Source of all values: a machine-learned model estimating the named method's output, not calculations or measurements. Some random noise has been added.

The estimated DFT-HSE06 data give the interstitial trapping energy (energy before capture minus energy after, neutral charge states throughout) for an interstitial Pd atom attached to a vacancy with one Zn on neighbouring lattice sites in Ge as about 3.1 eV.
The interfacial segregation energy for the Cr_i defect located at the Ge(110)/Re boundary (remark: an idealized interface), according to estimated DFT-r2SCAN, is about -3.1 eV.
For a cluster of four Sn substituted next to a vacancy in diamond cubic Si (Fd-3m) (remark: all defects neutral), the overall binding energy expected from estimated DFT-HSE06 is 3.2 eV.
Checked the estimated DFT-HSE06 pair dissociation energy (energy needed to split the neutral pair into isolated neutral defects) for a pair of adjacent defects in 1L-WS2 comprising Ni at a site normally held by W and one Mo atom in place of a host W atom and got 0.92 eV.
Density functional theory with estimated DFT-HSE06 puts the pairing energy (isolated neutral defects minus neutral pair, positive if bound) for the nearest-neighbour pair of Cr at a site normally held by W and an extra Ti atom on the monolayer in 1L-WS2 at 2.0 eV.
Using estimated DFT-HSE06, we find that the incremental binding energy (separate cluster and interstitial minus the combined complex, all neutral) for interstitial Nb attached to a complex of one vacancy and two Sb on adjoining lattice sites in elemental silicon (Si) is about 2.4 eV.
Question: For the zirconium-fluorine pair (Zr_i–F_i) in ordered Hf0.5Zr0.5O2 (Pc, ordered arrangement of the alloy atoms), what is the pair binding energy for neutral defects (> 0 is attractive) in estimated DFT-HSE06? Answer: about 5.0 eV.
The relaxed work of separation (cost per unit area of detaching the film, with the impurity on the more favourable face) that estimated DFT-r2SCAN assigns to the W(110)/rock salt-type CaO(110) interface after the addition of 4.6 Zr atoms per square nanometre (remark: not checked against measurements) is about 2.39 J m-2.
We report the estimated DFT-HSE06 binding energy of the complex (> 0 is attractive) for neutral defects for a Bi atom occupying a Sr lattice site paired with a Cl interstitial defect in tetragonal SrTiO₃ as about 3.29 eV.
The value we adopt for the estimated DFT-r2SCAN separation energy per unit area (after relaxation, impurity kept on the side that minimizes the energy) of Pd(111) deposited over 0.35 ML of Cl on wolframite-type ZnWO4(010) (remark: not checked against measurements) is 0.1 J m-2.
What does estimated DFT-HSE06 give for the binding energy (positive if they attract) (between neutral defects) of the Sc_Y–Co_i center in C-type Y2O3? 1.19 eV.
With the estimated DFT-HSE06 functional, the binding energy for neutral pair from neutral constituents (> 0 is attractive) for Sb on Si's site next to interstitial Pd in ZrSiO4 (I41/amd) works out to 1.36 eV.
This section concerns the Se-on-Si substitution at the Ir (fcc)/Si(111) interface (remark: an idealized interface), whose segregation energy (final minus initial energy as the dopant leaves the semiconductor interior for the best interface site) in estimated DFT-r2SCAN is -1.7 eV.
Here the pairing energy (isolated neutral defects minus neutral pair, positive if bound) for the first-neighbour pair formed by an added Ni atom on top of the layer and an added Al atom on top of the layer in 1L-MoSe2 is given by estimated DFT-HSE06 as about 1.6 eV.
